cubic Sn5As6Pd3Au4 (Im-3) / ML-r2SCAN / shear modulus G 25.1 GPa
rhombohedral Pd3Ge2 (R-3c) / ML-r2SCAN / shear modulus G 35.7 GPa